Task: estimate the ML-r2SCAN+rVV10 result for amorphous In91P9 oxide (remark: a learned potential made the glass).
Answer: density ρ 6.51 g/cm^3

Q: What does ML-r2SCAN+rVV10 give for a-SiBaOxNy (Si:Ba = 91:9, O:N = 60:40) (remark: a learned potential made the glass)?
A: The density ρ is 2.96 g/cm^3.

Task: estimate the ML-r2SCAN+rVV10 result for amorphous La57Hf28Nb15 oxide (remark: a learned potential made the glass).
Answer: density ρ 6.83 g/cm^3

Task: estimate the ML-r2SCAN+rVV10 result for a-Ti0.35La0.29Sn0.2W0.16O2.015 (remark: a learned potential made the glass).
Answer: density ρ 5.78 g/cm^3

Task: estimate the ML-r2SCAN+rVV10 result for a-Al0.14Te0.49S0.37 (remark: a learned potential made the glass).
Answer: density ρ 4.38 g/cm^3

Task: estimate the ML-r2SCAN+rVV10 result for glassy Ti/Ge-doped HfO2 (10 cation % Ti and 5 cation % Ge) (remark: a learned potential made the glass).
Answer: density ρ 8.75 g/cm^3

Task: estimate the ML-r2SCAN+rVV10 result for a-Sc0.42Ti0.24Te0.34 (remark: a learned potential made the glass).
Answer: density ρ 4.62 g/cm^3

Task: estimate the ML-r2SCAN+rVV10 result for amorphous Ba54Al40Sn6 oxide (remark: a learned potential made the glass).
Answer: density ρ 4.74 g/cm^3

Q: What does ML-r2SCAN+rVV10 give for a-In0.07Ge0.11Te0.05Se0.77 (remark: a learned potential made the glass)?
A: The density ρ is 4.54 g/cm^3.

Task: estimate the ML-r2SCAN+rVV10 result for a-Al0.77W0.16Bi0.07O1.74 (remark: a learned potential made the glass).
Answer: density ρ 4.55 g/cm^3

Q: What does ML-r2SCAN+rVV10 give for a-Hf0.61La0.23Sr0.1Si0.06O1.785 (remark: a learned potential made the glass)?
A: The density ρ is 7.69 g/cm^3.

Q: What does ML-r2SCAN+rVV10 give for a-ZnLuAlOxNy (Zn:Lu:Al = 49:36:15, O:N = 64:36) (remark: a learned potential made the glass)?
A: The density ρ is 7.03 g/cm^3.

Q: What does ML-r2SCAN+rVV10 give for a-AlLaHfOxNy (Al:La:Hf = 61:29:10, O:N = 50:50) (remark: a learned potential made the glass)?
A: The density ρ is 5.08 g/cm^3.

Task: estimate the ML-r2SCAN+rVV10 result for a-Sn0.45In0.38W0.17O1.98 (remark: a learned potential made the glass).
Answer: density ρ 6.77 g/cm^3

Task: estimate the ML-r2SCAN+rVV10 result for amorphous Ni38B31Na22Ca9 oxide (remark: a learned potential made the glass).
Answer: density ρ 3.32 g/cm^3

Q: What does ML-r2SCAN+rVV10 give for amorphous Sn67In23Mg10 oxide (remark: a learned potential made the glass)?
A: The density ρ is 6.43 g/cm^3.

Task: estimate the ML-r2SCAN+rVV10 result for a-Ba0.69Ta0.31O1.465 (remark: a learned potential made the glass).
Answer: density ρ 6.18 g/cm^3

Q: What does ML-r2SCAN+rVV10 give for a-Y0.82Ti0.18O1.59 (remark: a learned potential made the glass)?
A: The density ρ is 4.97 g/cm^3.

Task: estimate the ML-r2SCAN+rVV10 result for a-Ge0.53Si0.17Se0.3 (remark: a learned potential made the glass).
Answer: density ρ 4.52 g/cm^3

Task: estimate the ML-r2SCAN+rVV10 result for a-Ta0.62Si0.19Ba0.19O2.12 (remark: a learned potential made the glass).
Answer: density ρ 6.37 g/cm^3

Task: estimate the ML-r2SCAN+rVV10 result for a-Hf0.73Zr0.16Lu0.11O1.945 (remark: a learned potential made the glass).
Answer: density ρ 8.84 g/cm^3

Q: What does ML-r2SCAN+rVV10 give for a-Hf0.49K0.27B0.24O1.475 (remark: a learned potential made the glass)?
A: The density ρ is 6.05 g/cm^3.

Q: What does ML-r2SCAN give for amorphous Co0.76Hf0.15B0.09 alloy (remark: a learned potential made the glass)?
A: The density ρ is 10.19 g/cm^3.

Q: What does ML-r2SCAN+rVV10 give for a-Ge0.3Si0.34Te0.13S0.23 (remark: a learned potential made the glass)?
A: The density ρ is 3.68 g/cm^3.

Q: What does ML-r2SCAN+rVV10 give for a-B0.63Ti0.37O1.685 (remark: a learned potential made the glass)?
A: The density ρ is 2.71 g/cm^3.

Q: What does ML-r2SCAN+rVV10 give for a-Zr0.82Ti0.18O2 (remark: a learned potential made the glass)?
A: The density ρ is 5.27 g/cm^3.

Q: What does ML-r2SCAN+rVV10 give for a-Ge0.67Al0.33O1.835 (remark: a learned potential made the glass)?
A: The density ρ is 3.70 g/cm^3.

Task: estimate the ML-r2SCAN+rVV10 result for a-P0.17Te0.1Se0.73 (remark: a learned potential made the glass).
Answer: density ρ 4.15 g/cm^3

Q: What does ML-r2SCAN+rVV10 give for amorphous Sb36Ge15S49 (remark: a learned potential made the glass)?
A: The density ρ is 4.19 g/cm^3.

Task: estimate the ML-r2SCAN+rVV10 result for amorphous Hf91P9 oxide (remark: a learned potential made the glass).
Answer: density ρ 8.75 g/cm^3

Q: What does ML-r2SCAN+rVV10 give for amorphous Mo54Ta24Sn22 oxide (remark: a learned potential made the glass)?
A: The density ρ is 5.68 g/cm^3.

Task: estimate the ML-r2SCAN+rVV10 result for amorphous Si69La21Al10 oxynitride with 59% N (remark: a learned potential made the glass).
Answer: density ρ 3.87 g/cm^3